Estimated by a model fitted to DFT

BaPd (010) [Cmcm] deposited on WP<sub>2</sub> (010) [Cmc2<sub>1</sub>] by ML-r2SCAN+rVV10 → W<sub>sep</sub> 1.48 J/m2
Ga (111) [Cmce] deposited on SrAg<sub>5</sub> (10-10) [P6/mmm] by ML-r2SCAN+rVV10 → W<sub>sep</sub> 1.75 J/m2